# Learned estimates of DFT results for materials that may not exist (not calculations)

With ML-r²SCAN+rVV10, we obtain for AlGeBi (space group Pm) a bulk modulus B0 of 45.9 GPa.

Calculations on RbZnRhF6 (space group Imma) with ML-DFT (r2SCAN) yield a bulk modulus B0 of 55 GPa.